# Surrogate-model predictions for known or invented materials (not calculations)

At the ML-r2SCAN+rVV10 level, I1 Sb1 Te1 (Pnma, no. 62) (at a temperature of 300 K) shows a 90% thermal conductivity accumulation frequency of 85 1/cm. According to ML-r2SCAN+U, BaBCuFeO5 (P4mm) (at 300 K) has a 90% thermal conductivity accumulation frequency of 258 1/cm. At the ML-r²SCAN level, Eu1 La2 Te4 (I-42d, no. 122) (at a temperature of 300 K) shows a 90% thermal conductivity accumulation frequency of 87 1/cm. According to ML-r2SCAN+rVV10, In1 Se5 Sr2 Y1 (Cmc21, no. 36) (at a temperature of 300 K) has a 90% thermal conductivity accumulation frequency of 110 1/cm.